compound, space group, theory, modulus of elasticity in shear [GPa]
tetragonal Mg3SnV16O36, "I4, #79", ML-r²SCAN+U, 43
orthorhombic In4Sn4Pd5Au5, "Fddd, #70", ML-DFT (r2SCAN), 24
Ag16Cd7PdGe8S32, P1, ML-DFT (r2SCAN), 14
orthorhombic GaPSe, "Pbam, #55", ML-r²SCAN+D4, 16
monoclinic MnZrSe4, "P2/m, #10", ML-r²SCAN+rVV10, 19
rhombohedral magnesium nitride chloride, "R-3m, #166", ML-r²SCAN+rVV10, 58
monoclinic MnAsSe2Br, "C2/m, #12", ML-r²SCAN+rVV10, 20
triclinic Ba4Ca2Lu3V3O18, "P1, #1", ML-DFT (r2SCAN), 52